Estimated by a model fitted to DFT

1. GaSb, interstitial Sn diffusion, -2 charge state: ML-predicted r²SCAN migration barrier 0.95 eV
2. InGaZnO4 in P2/m, complex formed by substitutional N on the O site and substitutional K on the Ga site, compositionally ordered alloy: estimated HSE06 (remark: shallow levels aren't counted) transition level above valence band (+4/+3) 0.59 eV
3. GaN, complex formed by a Cu interstitial defect and substitutional C on the N site: surrogate HSE06 binding energy (positive if they attract) (Fermi level at the conduction band's bottom) 0.96 eV
4. 4H-SiC, complex formed by a Na interstitial defect and a Si vacancy: ML-predicted HSE06 binding energy (positive if they attract) (Fermi level at mid-gap) 1.84 eV
5. sapphire (Al2O3), complex formed by a Fe interstitial defect and substitutional Be on the Al site: estimated HSE06 binding energy (positive if they attract) (Fermi level at the valence band's top) 0.21 eV
6. Ta in Im-3m, diffusion of the F_{Ta}-V_{Ta} complex, bcc: ML-predicted r²SCAN migration barrier 1.07 eV
7. Ge, diffusion of the Ba_{Ge}-V_{Ge} complex, -2 charge state: ML-r²SCAN migration barrier 2.14 eV
8. cubic In2O3, complex formed by a vanadium interstitial defect and substitutional C on the O site: estimated HSE06 binding energy (positive if they attract) (Fermi level at the conduction band's bottom) 1.69 eV